Values estimated by a neural network for possibly hypothetical materials:

| compound | space group | case | method | remark | result |
|---|---|---|---|---|---|
| orthorhombic sulphur tetrafluoride | No. 43 | native S interstitial, at the allowed chemical potentials that minimize its formation energy | ML-r2SCAN+rVV10 with HSE06 band edges | further charges may be stable | formation energy in the 0 charge state with the Fermi level at the valence band maximum 2.62 eV |
| rhombohedral B1 C12 Hf3 Ho9 Ru3 | No. 166 | - | ML-r2SCAN | - | vibrational free energy at 600 K -78 meV/atom |